# Values estimated by a neural network for materials that may not exist (not simulated directly)

Task: estimate the ML model of the study of adsorption in HSE06 (starting from r2SCAN+rVV10's structures) result for the (201) surface of RhPt6Sb (P4/mmm, tetragonal).
Answer: ΔE_O* (HSE06) 1.2 eV

Task: estimate the ML-r2SCAN result for the (101) surface of BaSm2PdO5 (P4/mbm).
Answer: r2SCAN-calculated hydrogen adsorption energy ΔE_H -1.3 eV

Task: estimate the ML-RPBE result for the (112) surface of Ta2Cu7Al (P-4m2, tetragonal).
Answer: RPBE adsorption energy of H -0.6 eV

Task: estimate the ML model of the study of adsorption in HSE06+D4 (starting from r2SCAN+rVV10's structures) result for the (102) surface of CaRhGa (P4/nmm, tetragonal).
Answer: adsorption energy E_ads of CO calculated using HSE06 with the D4 dispersion correction -2.3 eV

Q: What does ML-RPBE give for the (100) surface of Mg4HfS6 (C2/m, monoclinic)?
A: The RPBE adsorption energy of H is 1.4 eV.

Task: estimate the ML-RPBE result for the (10-10) surface of Li7Pt2In9Bi6 (P3m1).
Answer: RPBE adsorption energy of N 0.9 eV

Q: What does ML-r2SCAN give for the (100) surface of SrHfP2 (I41/amd)?
A: The r2SCAN-calculated fluorine adsorption energy ΔE_F is -1.2 eV.

Q: What does ML-RPBE give for the (100) surface of Na8P2S (C2/m, monoclinic)?
A: The RPBE adsorption energy of H is 0.2 eV.